Surrogate-model predictions

A defect pair of a P atom occupying a Hf lattice site and a Mn atom occupying a Zr lattice site in ordered Hf₀.₅Zr₀.₅O₂ in Pc (chemically ordered alloy) was studied in estimated HSE06, where its binding energy ((Mn_{Zr}–P_{Hf})²⁺ formed from Mn_{Zr}⁺ + P_{Hf}⁺, > 0 is attractive) equals 0.38 eV.

Within ML-predicted HSE06, Sn on Zn's site next to interstitial Fe in wurtzite ZnO in P63mc is found to have a binding energy (neutral defects, > 0 is attractive) of 0.54 eV.

A defect pair of a Lu atom occupying a Hf lattice site and a Cd atom occupying a Hf lattice site in monoclinic HfO₂ in P2₁/c was studied in ML-predicted HSE06, where its binding energy (Fermi level at the host's own trapped hole's level, > 0 is attractive) equals 0.61 eV.

C on O's site next to Ti on Be's site in wurtzite BeO in P63mc was studied in surrogate HSE06, where its binding energy ((C_{O}–Ti_{Be})⁰ formed from C_{O}⁻ + Ti_{Be}⁺, > 0 is attractive) equals 4.1 eV.

Within ML-estimated HSE06, a defect pair of the C interstitial and a Ge atom occupying a Ga lattice site in zinc-blende GaSb is found to have a binding energy ((Ge_{Ga}–Cᵢ)⁻ formed from Ge_{Ga}⁺ + Cᵢ²⁻, > 0 is attractive) of 0.84 eV.

Within ML-HSE06, Ca on Al's site next to Sn on Al's site in α-Al2O3 in R-3c is found to have a binding energy (EF at the CBM, > 0 is attractive) of -0.17 eV.

A defect pair of the Cu interstitial and a substitutional As impurity in diamond-cubic Ge in Fd3̄m was studied in estimated HSE06, where its binding energy (neutral defects, > 0 is attractive) equals 0.1 eV.

A defect pair of an Y atom occupying a Zr lattice site and a Hf atom occupying a Zr lattice site in zircon (ZrSiO₄) was studied in ML-HSE06, where its binding energy ((Hf_{Zr}–Y_{Zr})²⁻ formed from Hf_{Zr}⁻ + Y_{Zr}⁻, > 0 is attractive) equals -0.22 eV.

Mo on Si's site next to O on C's site in 4H-SiC in P63mc was studied in surrogate HSE06, where its binding energy (EF at the VBM, > 0 is attractive) equals -1.26 eV.

Within ML-estimated HSE06, a defect pair of a Ti-site vacancy and a Si atom occupying a Ti lattice site in rutile TiO₂ in P4₂/mnm is found to have a binding energy ((Si_{Ti}–V_{Ti})⁰ formed from Si_{Ti}⁰ + V_{Ti}⁰, > 0 is attractive) of 0.31 eV.

Within ML-estimated HSE06, a defect pair of an O-site vacancy and a Li atom occupying a Ge lattice site in rutile GeO₂ is found to have a binding energy ((Li_{Ge}–V_{O})⁺ formed from Li_{Ge}⁻ + V_{O}²⁺, > 0 is attractive) of 2.09 eV.

Within ML-estimated HSE06, a defect pair of the vanadium interstitial and a Zn atom occupying a Ga lattice site in β-Ga₂O₃ in C2/m is found to have a binding energy ((Zn_{Ga}–vanadiumᵢ)⁺ formed from Zn_{Ga}⁻ + vanadiumᵢ²⁺, > 0 is attractive) of 1.16 eV.

Within ML-predicted HSE06, a defect pair of a Ge atom occupying a Ca lattice site and a Ba atom occupying a Ca lattice site in fluorite CaF₂ is found to have a binding energy (neutral defects, > 0 is attractive) of 0.24 eV.

A defect pair of the H interstitial and a Cd atom occupying an Y lattice site in cubic Y₂O₃ was studied in estimated HSE06, where its binding energy ((Cd_{Y}–Hᵢ)²⁺ formed from Cd_{Y}⁺ + Hᵢ⁺, > 0 is attractive) equals 0.12 eV.

A defect pair of the F interstitial and a Cl atom occupying a P lattice site in zinc-blende InP in F4̄3m was studied in ML-HSE06, where its binding energy ((Cl_{P}–Fᵢ)⁺ formed from Cl_{P}²⁺ + Fᵢ⁻, > 0 is attractive) equals 1.07 eV.

Within surrogate HSE06, a defect pair of a Sc atom occupying an Al lattice site and a Be atom occupying an Al lattice site in rhombohedral perovskite AlLaO₃ is found to have a binding energy (neutral defects, > 0 is attractive) of 0.18 eV.

Within ML-HSE06, As on C's site next to interstitial Na in C in Fd-3m is found to have a binding energy ((As_{C}–Naᵢ)²⁺ formed from As_{C}⁺ + Naᵢ⁺, > 0 is attractive) of -1.29 eV.

Within estimated HSE06, a defect pair of the K interstitial and the Cl interstitial in bixbyite Sc₂O₃ is found to have a binding energy ((Clᵢ–Kᵢ)⁺ formed from Clᵢ⁰ + Kᵢ⁺, > 0 is attractive) of 0.22 eV.

Within estimated HSE06, a defect pair of a Ni atom occupying a B lattice site and a Ca atom occupying a B lattice site in h-BN in P6₃/mmc is found to have a binding energy ((Ca_{B}–Ni_{B})²⁻ formed from Ca_{B}⁻ + Ni_{B}⁻, > 0 is attractive) of 0 eV.

Within ML-HSE06, a defect pair of a Ga-site vacancy and a F atom occupying an As lattice site in zinc-blende GaAs is found to have a binding energy ((F_{As}–V_{Ga})⁺ formed from F_{As}²⁺ + V_{Ga}⁻, > 0 is attractive) of 2.16 eV.

Within estimated HSE06, a defect pair of the N interstitial and an In atom occupying a Ga lattice site in zinc-blende GaP in F4̄3m is found to have a binding energy ((In_{Ga}–Nᵢ)⁺ formed from In_{Ga}⁰ + Nᵢ⁺, > 0 is attractive) of 0.1 eV.

Within ML-HSE06, K on Si's site next to interstitial K in α-quartz SiO2 in P3221 is found to have a binding energy (neutral defects, > 0 is attractive) of 8.06 eV.

B on Al's site next to interstitial Co in wurtzite AlN in P63mc was studied in surrogate HSE06, where its binding energy ((B_{Al}–Coᵢ)⁰ formed from B_{Al}⁰ + Coᵢ⁰, > 0 is attractive) equals 0.98 eV.

A defect pair of a Sc atom occupying an In lattice site and an Al atom occupying a Ga lattice site in CuAu-type In₀.₅Ga₀.₅As (chemically ordered alloy) was studied in surrogate HSE06, where its binding energy ((Al_{Ga}–Sc_{In})⁰ formed from Al_{Ga}⁰ + Sc_{In}⁰, > 0 is attractive) equals -0.04 eV.

Within estimated HSE06, a defect pair of a Te atom occupying an As lattice site and a Ge atom occupying an Al lattice site in zinc-blende AlAs is found to have a binding energy (EF at midgap, > 0 is attractive) of -0.49 eV.

Within ML-HSE06, a defect pair of a C atom occupying a Zr lattice site and an Al atom occupying a Zr lattice site in monoclinic ZrO₂ in P2₁/c is found to have a binding energy ((Al_{Zr}–C_{Zr})⁻ formed from Al_{Zr}⁻ + C_{Zr}⁰, > 0 is attractive) of 0.72 eV.

Within surrogate HSE06, a defect pair of a Ta atom occupying a La lattice site and a N atom occupying an O lattice site in hexagonal La₂O₃ in P3̄m1 is found to have a binding energy (EF at midgap, > 0 is attractive) of 0.88 eV.

Within ML-HSE06, a defect pair of a Mo atom occupying a Ga lattice site and a B atom occupying a Ga lattice site in wurtzite GaN is found to have a binding energy ((B_{Ga}–Mo_{Ga})⁰ formed from B_{Ga}⁰ + Mo_{Ga}⁰, > 0 is attractive) of 0.26 eV.

Within ML-HSE06, a defect pair of the Fe interstitial and an Y atom occupying a Sn lattice site in α-SnO in P4/nmm is found to have a binding energy ((Y_{Sn}–Feᵢ)³⁺ formed from Y_{Sn}⁺ + Feᵢ²⁺, > 0 is attractive) of -0.33 eV.

A defect pair of an O-site vacancy and a S atom occupying an O lattice site in bixbyite In₂O₃ was studied in surrogate HSE06, where its binding energy ((S_{O}–V_{O})⁸⁺ formed from S_{O}⁶⁺ + V_{O}²⁺, > 0 is attractive) equals -2.74 eV.

As on B's site next to interstitial Cu in cubic BAs in F-43m was studied in ML-HSE06, where its binding energy (EF at the CBM, > 0 is attractive) equals 0.83 eV.

Within estimated HSE06, a defect pair of a substitutional C impurity and a substitutional Be impurity in c-Si is found to have a binding energy (EF at midgap, > 0 is attractive) of 0.15 eV.